ML estimates for known or invented materials:

At the ML-r²SCAN level, Pd2AgAu (Pnma, orthorhombic) shows a shear modulus of 40.8 GPa.